Predictions of a model fitted to DFT for known or invented materials (not simulated directly):

ML-r²SCAN with HSE06 band edges predicts that the Sc₂Pt/GaAs(110) interface (remark: this method failed a lab check) has a Schottky barrier Φn of 0.42 eV. ML-r²SCAN with HSE06 band edges gives the VAu₂/CdZnTe₂(110) interface (remark: this method failed a lab check) a Schottky barrier Φn of 0.67 eV. ML-r²SCAN with HSE06 band edges gives NiB on Ga2AsSb(110) (remark: this method failed a lab check) a Schottky barrier Φn of 0.07 eV. ML-r²SCAN with HSE06 band edges predicts that the PdCoO₂/SiGe(110) interface (remark: this method failed a lab check) has a Schottky barrier Φn of 0.39 eV. ML-r²SCAN with HSE06 band edges predicts that the RhBi/Si(100) interface, with interfacial O (remark: this method failed a lab check) has a Schottky barrier Φn of 0.65 eV. ML-r²SCAN with HSE06 band edges predicts that the SrVO₃/AlN(0001) interface (remark: this method failed a lab check) has a Schottky barrier Φn of 2.90 eV. ML-r²SCAN with HSE06 band edges predicts that the Be/O-terminated diamond(111) interface (remark: this method failed a lab check) has a Schottky barrier Φn of 2.47 eV. ML-r²SCAN with HSE06 band edges gives the La₂Sb/GaN(000-1) interface (remark: this method failed a lab check) a Schottky barrier Φn of 0.98 eV. ML-r²SCAN with HSE06 band edges gives TiRe on Si(001) (remark: this method failed a lab check) a Schottky barrier Φn of 0.29 eV. ML-r²SCAN with HSE06 band edges gives GdB6 on 3C-SiC(110) (remark: this method failed a lab check; 4f levels left out) a Schottky barrier Φn of 0.63 eV. ML-r²SCAN with HSE06 band edges predicts that the VCoSi/AlGaN₂(0001) interface (remark: this method failed a lab check) has a Schottky barrier Φn of 1.27 eV. ML-r²SCAN with HSE06 band edges gives the NbRh₃/Si(100) interface, with interfacial Bi (remark: this method failed a lab check) a Schottky barrier Φn of 0.54 eV. ML-r²SCAN with HSE06 band edges predicts that the CaAl₂/ZnO(10-10) interface (remark: this method failed a lab check) has a Schottky barrier Φn of -0.32 eV. ML-r²SCAN with HSE06 band edges gives the Sc₂Sb/6H-SiC(000-1) interface (remark: this method failed a lab check) a Schottky barrier Φn of 0.90 eV. ML-r²SCAN with HSE06 band edges gives the Zr₅Ge₃/InGaP₂(001) interface (remark: this method failed a lab check) a Schottky barrier Φn of 0.80 eV. ML-r²SCAN with HSE06 band edges gives the NiZn/GaN(000-1) interface (remark: this method failed a lab check) a Schottky barrier Φn of 1.50 eV. ML-r²SCAN with HSE06 band edges gives the Mo₂B/AlAs(110) interface (remark: this method failed a lab check) a Schottky barrier Φn of 0.70 eV. ML-r²SCAN with HSE06 band edges predicts that ZrTe3 on AlP(001) (remark: this method failed a lab check) has a Schottky barrier Φn of 0.65 eV. ML-r²SCAN with HSE06 band edges predicts that the ScGa₂/3C-SiC(100) interface (remark: this method failed a lab check) has a Schottky barrier Φn of 0.34 eV. ML-r²SCAN with HSE06 band edges predicts that LuSi on AlAs(110) (remark: this method failed a lab check) has a Schottky barrier Φn of 0.70 eV. ML-r²SCAN with HSE06 band edges gives Ca5Si3 on 6H-SiC(0001) (remark: this method failed a lab check) a Schottky barrier Φn of 0.88 eV. ML-r²SCAN with HSE06 band edges predicts that the ScAg/AlN(000-1) interface (remark: this method failed a lab check) has a Schottky barrier Φn of 1.61 eV. ML-r²SCAN with HSE06 band edges gives the Pt₇Cu/3C-SiC(100) interface (remark: this method failed a lab check) a Schottky barrier Φn of 0.73 eV. ML-r²SCAN with HSE06 band edges predicts that the Pd₂Ga/AlGaN₂(10-10) interface (remark: this method failed a lab check) has a Schottky barrier Φn of 2.20 eV. ML-r²SCAN with HSE06 band edges gives the YB₂/InAs(100) interface (remark: this method failed a lab check) a Schottky barrier Φn of -0.54 eV. ML-r²SCAN with HSE06 band edges predicts that the TaB/AlGaSb₂(001) interface (remark: this method failed a lab check) has a Schottky barrier Φn of 0.55 eV. ML-r²SCAN with HSE06 band edges predicts that the ErS/GaSb(100) interface (remark: this method failed a lab check; 4f levels left out) has a Schottky barrier Φn of 0.53 eV. ML-r²SCAN with HSE06 band edges predicts that the TiN/Si(110) interface, with interfacial In (remark: this method failed a lab check) has a Schottky barrier Φn of 0.52 eV. ML-r²SCAN with HSE06 band edges predicts that the Hf₃Si₂/AlGaN₂(10-10) interface (remark: this method failed a lab check) has a Schottky barrier Φn of 1.40 eV. ML-r²SCAN with HSE06 band edges predicts that Y5Si3 on GaSb(001) (remark: this method failed a lab check) has a Schottky barrier Φn of 0.16 eV. ML-r²SCAN with HSE06 band edges predicts that the ScNi/c-BN(110) interface (remark: this method failed a lab check) has a Schottky barrier Φn of 3.00 eV. ML-r²SCAN with HSE06 band edges gives Pd2B on BeTe(001) (remark: this method failed a lab check) a Schottky barrier Φn of 1.79 eV.